| Crystal | Method | Unrelaxed work of separation W_sep [J/m²] |
|---|---|---|
| TaC(100)/1L-MoSi2N4 junction | ML-r2SCAN+rVV10 | 0.48 |
| Cu(110)/1L-GeSe junction | ML-r2SCAN+rVV10 | 1.83 |
| Ga(010)/1L-h-BN junction | ML-r2SCAN+rVV10 | 0.22 |
| W(110)/1L-PbI2 junction | ML-r2SCAN+rVV10 | 2.02 |
| Sc(0001)/1L-PtTe2 junction | ML-r2SCAN+rVV10 | 2.25 |
| Cd(0001)/1L-BiOI junction | ML-r2SCAN+rVV10 | 0.34 |
| CoSi2(110)/1L-SnO junction | ML-r2SCAN+rVV10 | 1.43 |
| Mo(110)/1L-BiOCl junction | ML-r2SCAN+rVV10 | 0.89 |
| Mg(10-10)/1L-BiOI junction | ML-r2SCAN+rVV10 | 0.33 |
| monolayer GeSe on In(101) | ML-r2SCAN+rVV10 | 0.54 |
| monolayer MoS2 on W(110) | ML-r2SCAN+rVV10 | 1.91 |
| Ca2N/1L-MoSe2 junction | ML-r2SCAN+rVV10 | 1.55 |
| Sb(0001)/1L-BiOCl junction | ML-r2SCAN+rVV10 | 0.24 |
| RuO2(110)/1L-InSe junction | ML-r2SCAN+rVV10 | 0.35 |
| MoSi2(110)/1L-InSe junction | ML-r2SCAN+rVV10 | 0.79 |
| monolayer h-BN on TiN(100) | ML-r2SCAN+rVV10 | 0.41 |
| ZrC(100)/1L-PtSe2 junction | ML-r2SCAN+rVV10 | 0.78 |
| Ag(111)/1L-WSe2 junction | ML-r2SCAN+rVV10 | 0.64 |
| Pt(110)/1L-HfSe2 junction | ML-r2SCAN+rVV10 | 1.48 |
| RuO2(110)/1L-GaSe junction | ML-r2SCAN+rVV10 | 0.35 |
| NiTe2/1L-BiOCl junction | ML-r2SCAN+rVV10 | 0.23 |
| monolayer GaTe on Pb(110) | ML-r2SCAN+rVV10 | 0.32 |
| Ca2N/1L-SnS junction | ML-r2SCAN+rVV10 | 2.32 |
| Ir(111)/1L-GeSe junction | ML-r2SCAN+rVV10 | 2.07 |
| ZrC(100)/1L-HfSe2 junction | ML-r2SCAN+rVV10 | 0.69 |
| WSi2(110)/1L-Bi2Se3 junction | ML-r2SCAN+rVV10 | 1.46 |
| TiN(100)/1L-MoSe2 junction | ML-r2SCAN+rVV10 | 0.73 |
| Ni(100)/1L-h-BN junction | ML-r2SCAN+rVV10 | 0.83 |
| VN(100)/1L-PdS2 junction | ML-r2SCAN+rVV10 | 0.81 |
| TaS2/1L-MoTe2 junction | ML-r2SCAN+rVV10 | 0.36 |
| Au(100)/1L-antimonene junction | ML-r2SCAN+rVV10 | 1.07 |
| WSi2(110)/1L-GeS junction | ML-r2SCAN+rVV10 | 1.59 |